ML estimates for materials that may not exist:

With ML-r2SCAN with HSE06 band edges, we obtain for the TaNi<sub>2</sub>–ZnS(110) interface (remark: this method failed a lab check) a barrier height Φ<sub>Bn</sub> of 1.32 eV.

With ML-r2SCAN+rVV10, we obtain for the (10-11) surface of rhombohedral ordered Mg<sub>0.75</sub>Hg<sub>0.25</sub>Te [R3m, No. 160] a surface energy per unit area of 0.47 J/m^2.

With ML-DFT-r2SCAN, we obtain for the (011) surface of DyCu2Al5 [Immm] an E<sub>vac</sub> − E<sub>F</sub> of 3.68 eV.

With an ML model of the study of adsorption in HSE06+D4 (starting from r2SCAN's structures), we obtain for the (100) surface of orthorhombic Rh<sub>5</sub>ReSi<sub>12</sub> [Cmmm, No. 65] a HSE06+D4 adsorption energy of chlorine of -1.21 eV.